# Learned estimates of DFT results for materials that may not exist

Task: estimate the ML-DFT-r2SCAN result for Ba2Ta2O7 (Cmc21).
Answer: electronic permittivity 4.28

Task: estimate the ML-HSE06, on the structure from r2SCAN result for LaGaSe2 (Pm).
Answer: electronic permittivity in HSE06 10.9

Q: What does ML-DFT-r2SCAN give for Zr6Po2Se15S4O3 (Amm2)?
A: The electronic permittivity by r2SCAN is 9.7.

Task: estimate the ML-DFT-r2SCAN result for Ba<sub>2</sub>GaNbO<sub>6</sub> (C2/m, #12).
Answer: electronic permittivity 4.69

Task: estimate the ML-r2SCAN and HSE06 result for Ba<sub>2</sub>Sr<sub>4</sub>Cu<sub>3</sub>Te<sub>2</sub>WO<sub>18</sub> (I4/mmm, #139).
Answer: electronic permittivity 4.31

Q: What does ML-DFT-r2SCAN give for Zn<sub>2</sub>VN<sub>3</sub> (P3m1, #156)?
A: The electronic permittivity by r2SCAN is 9.7.

Task: estimate the ML-DFT-r2SCAN result for ZnCd<sub>4</sub>Se<sub>5</sub> (I-4, #82).
Answer: electronic permittivity by r2SCAN 6.55

Task: estimate the ML-DFT-HSE06 result for Ag<sub>2</sub>HfSiO<sub>5</sub> (Cmcm, #63).
Answer: electronic permittivity 3.90

Q: What does ML-DFT-r2SCAN give for Se<sub>2</sub>P<sub>3</sub> (Pnma, #62)?
A: The electronic permittivity is 7.84.

Task: estimate the ML-HSE06, on the structure from r2SCANh result for Zn<sub>2</sub>N<sub>5</sub>Br (C2, #5).
Answer: electronic permittivity in HSE06 3.09

Task: estimate the ML-DFT-HSE06 result for BaMn3S4 (P3121).
Answer: electronic permittivity 5.15

Q: What does ML-DFT-HSE06 give for Ba<sub>9</sub>Ti<sub>4</sub>VCr<sub>2</sub>O<sub>21</sub> (P-1, #2)?
A: The electronic permittivity is 4.77.

Task: estimate the ML-DFT-r2SCAN result for Rb<sub>2</sub>CdSnTe<sub>4</sub> (I-42m, #121).
Answer: electronic permittivity by r2SCAN 6.48

Task: estimate the ML-DFT-r2SCAN result for MnCdSiO5 (C2/c).
Answer: electronic permittivity 5.22

Task: estimate the ML-DFT-HSE06 result for Li<sub>2</sub>Hf<sub>2</sub>Sn<sub>2</sub>P<sub>4</sub>O<sub>17</sub> (P2<sub>1</sub>2<sub>1</sub>2<sub>1</sub>, #19).
Answer: electronic permittivity 3.03

Q: What does ML-r2SCAN and r2SCAN+rVV10 give for Ag(Hf<sub>4</sub>H<sub>4</sub>N<sub>2</sub>)(NO<sub>2</sub>) (C2/c, #15)?
A: The electronic permittivity is 6.10.

Q: What does ML-DFT-r2SCAN give for BaCaO2 (Pnma)?
A: The electronic permittivity is 3.79.

Q: What does ML-DFT-r2SCAN give for RbNaLiRhF<sub>6</sub> (P4mm, #99)?
A: The electronic permittivity by r2SCAN is 2.37.

Task: estimate the ML-DFT-HSE06 result for Zr<sub>9</sub>Sc<sub>4</sub>Al<sub>8</sub>O<sub>36</sub> (P-1, #2).
Answer: electronic permittivity 4.03

Q: What does ML-r2SCAN and r2SCAN+rVV10 give for CaCd<sub>4</sub>Se<sub>5</sub> (R3m, #160)?
A: The electronic permittivity is 5.67.

Task: estimate the ML-DFT-HSE06 result for KMg<sub>4</sub>Sb<sub>3</sub> (P4/mmm, #123).
Answer: electronic permittivity 7.85

Q: What does ML-DFT-HSE06 give for TiPb<sub>3</sub>O<sub>8</sub> (Ia-3, #206)?
A: The electronic permittivity is 6.06.

Q: What does ML-DFT-HSE06 give for Y2SiO4Se (Pbcm)?
A: The electronic permittivity is 4.47.

Task: estimate the ML-HSE06, on the structure from r2SCAN+U result for Sr2Si3O9 (P21).
Answer: electronic permittivity 2.54

Q: What does ML-DFT-r2SCAN give for Nb<sub>3</sub>Ge<sub>7</sub>As<sub>3</sub>Os<sub>3</sub>Ru<sub>6</sub> (Fm-3m, #225)?
A: The electronic permittivity is 24.8.

Q: What does ML-r2SCAN+U and HSE06 give for Ba<sub>2</sub>MoO<sub>5</sub> (P2<sub>1</sub>2<sub>1</sub>2<sub>1</sub>, #19)?
A: The electronic permittivity is 4.01.

Task: estimate the ML-r2SCAN and r2SCAN+rVV10 result for LaLiTe<sub>2</sub> (P-42<sub>1</sub>m, #113).
Answer: electronic permittivity 7.27

Task: estimate the ML-DFT-HSE06 result for Cs<sub>2</sub>LiFeF<sub>6</sub> (Fm-3m, #225).
Answer: electronic permittivity 2.39

Q: What does ML-r2SCAN and r2SCAN+rVV10 give for CsKMoSe<sub>4</sub> (P2<sub>1</sub>/m, #11)?
A: The electronic permittivity is 5.10.

Q: What does ML-DFT-r2SCAN give for Rb2HgB9Se9 (P-1)?
A: The electronic permittivity is 4.28.

Q: What does ML-DFT-r2SCAN give for Zn<sub>2</sub>ScTaO<sub>6</sub> (Cmme, #67)?
A: The electronic permittivity by r2SCAN is 4.50.

Task: estimate the ML-DFT-r2SCAN result for TiMnP<sub>4</sub>SO<sub>10</sub> (C2/c, #15).
Answer: electronic permittivity 3.35